Estimates for ideal, clean interfaces

Q: What does surrogate r2SCAN+rVV10 give for a cubic YPtSb(110)/orthorhombic Ca3GeO(121) junction?
A: The ideal work of separation is 1.58 J/m2.

Task: estimate the surrogate r2SCAN+rVV10 result for a cubic TmAu(111)/trigonal V6C5(0001) junction.
Answer: ideal work of separation 3.55 J/m2

Q: What does surrogate r2SCAN+rVV10 give for an orthorhombic Cu3Al(100)/cubic LaMg3(110) junction?
A: The ideal work of separation is 2.28 J/m2.

Q: What does surrogate r2SCAN+rVV10 give for an orthorhombic Ag3Sn(100)/cubic NdHg(111) junction?
A: The ideal work of separation is 1.76 J/m2.